Surrogate-model predictions

Calculations on the Na_Ge-V_Ge pair in hexagonal GeO2 with ML-predicted HSE06 yield a pair binding energy at total charge 0 of 3.62 eV.
Calculations on the Ti_Y-V_Y complex in bixbyite Y2O3 with estimated HSE06 (remark: shallow levels aren't counted) yield an energy of the +1/-2 transition below the conduction band bottom of 4.01 eV.
With ML-predicted HSE06, we obtain for Mn on Ga's site next to Sb on Ga's site in wurtzite GaN in P63mc a binding energy (positive if they attract) (between neutral defects) of 2.56 eV.
Calculations on C_int(+2) in MgO (rock-salt) with ML-r2SCAN yield an energy barrier for diffusion (excluding formation) of 2.28 eV.
Calculations on a Cr atom at an interstitial site beside a Cl_i interstitial in diamond cubic Si in Fd-3m with ML-HSE06 yield a complex binding energy for total charge 0 of 1.07 eV.
Calculations on the +2 state of N in interstitial configuration in 3C-SiC with ML-r2SCAN yield a migration energy of 2.52 eV.
With ML-estimated HSE06, we obtain for a H atom at an interstitial site beside Ca at a Ga site in InGaZnO4 in P2/m (an ordered alloy) (remark: shallow levels aren't counted) a +1/0 level relative to the VBM of 0.22 eV.
Calculations on the first-neighbour pair formed by Hf substituting for Zn and the Re-on-Zn substitution in zinc-blende ZnS in F-43m with ML-HSE06 (remark: shallow levels aren't counted) yield a thermodynamic charge transition level (+3/+2) from the valence band of 1.45 eV.
With ML-HSE06, we obtain for Br interstitial in charge state -1 in SnO in P4/nmm (tetragonal) a migration energy of 0.25 eV.
With ML-HSE06, we obtain for interstitial chromium diffusion in C in Fd-3m (diamond-cubic, charge +2) a long-range migration barrier of 1.78 eV.
Calculations on a C atom occupying an O site paired with W in place of one Ga atom in beta-Ga2O3 in C2/m with estimated HSE06 (remark: shallow levels aren't counted) yield a +1/0 ionization level above the VBM of 3.15 eV.
With ML-predicted HSE06, we obtain for a nearest-neighbor pair of a N atom occupying an O site and Ag replacing a Si atom in orthorhombic Si2N2O (remark: shallow levels aren't counted) a transition level above valence band (-1/-2) of 2.8 eV.
Calculations on the 0 state of Ar_i in GaSb (zinc-blende) with surrogate r2SCAN yield a migration barrier of 0.98 eV.
Calculations on W replacing a Ga atom beside a Ba_Ga substitution in zinc-blende GaAs in F-43m with surrogate HSE06 yield a binding energy associated with Ba_Ga(0) + W_Ga(+2) → Ba_Ga–W_Ga(+2) of 0.7 eV.
Calculations on the Ni_Hf-K_i complex in monoclinic HfO2 with surrogate HSE06 (remark: shallow levels aren't counted) yield a CBM-referenced depth of ε(-1/-2) of 0.91 eV.
Calculations on a nearest-neighbor pair of a H_i interstitial and W on the Cd site in zinc-blende CdTe in F-43m with surrogate HSE06 (remark: shallow levels aren't counted) yield a +3/+2 level below the conduction band minimum of 1.27 eV.
With estimated HSE06, we obtain for Zn at a site normally held by B immediately neighbouring Sc occupying one B site in cubic BN (remark: shallow levels aren't counted) a charge transition level (0/-1) below the conduction band minimum of 4.5 eV.
Calculations on interstitial Ga atoms with charge +1 in TiO2 in I41/amd (anatase) with surrogate HSE06 yield a rate-limiting migration barrier of 0.92 eV.
With ML-HSE06, we obtain for Ba occupying one Zn site in the first coordination shell of one F atom in an interstitial position in wurtzite ZnO an energy gain upon Ba_Zn(0) + F_i(-1) → Ba_Zn–F_i(-1) of 0.64 eV.
With estimated HSE06, we obtain for antimony on the aluminum site beside a Mn_Al substitution in wurtzite AlN an energy lowering upon pairing, Mn_Al(-1) + Sb_Al(0) → Mn_Al–Sb_Al(-1) of 0.3 eV.
Calculations on the Be_Ge-In_Ge complex in germanium with ML-predicted HSE06 yield a binding energy of the complex formed via Be_Ge(-2) + In_Ge(-1) → Be_Ge–In_Ge(-3) of -0.71 eV.
With surrogate HSE06, we obtain for Na at an interstitial site immediately neighbouring one As atom in place of a host Si atom in α-quartz SiO2 in P3221 an energy lowering upon pairing, As_Si(-1) + Na_i(-1) → As_Si–Na_i(-2) of 0.82 eV.
With estimated HSE06, we obtain for C on Mo's site next to I on S's site in bulk 2H-MoS2 a Fermi-level-dependent binding energy at the conduction band's bottom of 1.47 eV.
With ML-estimated HSE06, we obtain for the As_Si-O_i pair in beta-Si3N4 in P63/m a binding energy (positive if they attract) (As_Si(+1) + O_i(-1) → As_Si–O_i(0)) of 0.94 eV.
Calculations on W interstitial, q = +2 in Sc2O3 (bixbyite) with ML-predicted r2SCAN yield a migration barrier of 2.34 eV.
Calculations on the N-on-As substitution and the P_B substitutional defect side by side in zinc-blende BAs with surrogate HSE06 yield a binding energy with the Fermi level at mid-gap of 1.38 eV.
With estimated HSE06, we obtain for the C_Ga-Hf_Ga complex in In0.5Ga0.5As, with In and Ga in alternate (001) planes (the real alloy is mostly random) an association energy for C_Ga(+1) + Hf_Ga(+1) → C_Ga–Hf_Ga(+2) of -0.13 eV.
With ML-predicted HSE06, we obtain for the As_Se-C_Zn pair in cubic ZnSe a binding energy (Fermi level at the conduction band's bottom) of 0.37 eV.
With surrogate HSE06, we obtain for a complex of Mo substituting for W and substitutional Ti on the W site at nearest-neighbour separation in bulk 2H-WS2 a binding energy (positive if they attract) (Mo_W(0) + Ti_W(-2) → Mo_W–Ti_W(-2)) of -0.19 eV.
Calculations on Pd atom at an interstitial site [0] in BeO in P63mc (wurtzite) with ML-estimated r2SCAN yield a migration barrier of 0.63 eV.
With surrogate HSE06, we obtain for Ag on Zr's site next to Y on Si's site in ZrSiO4 in I41/amd a complex binding energy, Ag_Zr(-1) + Y_Si(-1) → Ag_Zr–Y_Si(-2) of 0.6 eV.
With ML-estimated HSE06, we obtain for the Li_Zr-N_O pair in monoclinic ZrO2 a fixed-charge binding energy for Li_Zr(-1) + N_O(+2) → Li_Zr–N_O(+1) of 3.64 eV.